Learned estimates of DFT results for materials that may not exist (not first-principles results):

ML-r2SCAN meta-GGA predicts that a Ba₃InRh₃(001) slab in #63 has an electron work function of 2.53 eV.